Rough figures, taken from calculations and perturbed at random

| crystal | symmetry | case | functional | remark | result |
|---|---|---|---|---|---|
| HfO2 | Pca21 | Si on Hf's site next to interstitial O | approximate HSE06 | some electrons of Si_Hf–O_i(-4) may be the host's own | binding energy (isolated defects minus complex) for E<sub>F</sub> at the CBM 0.07 eV |
| α-Al<sub>2</sub>O<sub>3</sub> | R-3c | defect pair of the Al vacancy and Zn substituting for Al (V<sub>Al</sub>–Zn<sub>Al</sub>) | approximate HSE06 | Zn_Al–v_Al(+2) can rearrange into a lower defect; Zn_Al–v_Al can rearrange into a lower defect; v_Al(+2) can rearrange into a lower defect; the host may rearrange around v_Al(+2); v_Al can rearrange into a lower defect | binding energy (isolated defects minus complex) for (Zn<sub>Al</sub>–V<sub>Al</sub>)<sup>2+</sup> from Zn<sub>Al</sub><sup>0</sup> + V<sub>Al</sub><sup>2+</sup> 0.05 eV |